ML estimates for known or invented materials (not simulated directly):

Task: estimate the ML-GGA-PBEsol result for the (100) face of Ba₂Fe₂Te₂I₃ [#216].
Answer: work function 4.08 eV

Task: estimate the ML-HSE result for the (10-11) face of Al₂Cr₃O₁₂ [#148] (from the bulk band edges).
Answer: ionization energy 9.64 eV

Q: What does ML-HSE give for Cd₃AsSe₄Br [#186]?
A: The predicted band gap is 2.27 eV.

Task: estimate the ML-r²SCAN result for Ba3TcO6 [P63/mmc] (remark: without LO-TO splitting).
Answer: highest zone-center phonon 754 cm⁻¹